Estimated by a model fitted to DFT

rutile SnO$_2$ (#136), pair made of a phosphorus atom occupying a tin lattice site and a nitrogen atom occupying an oxygen lattice site | estimated HSE06 | binding energy (positive if they attract) (N_O(+2) + P_Sn(+1) → N_O–P_Sn(+3)) 0.71 eV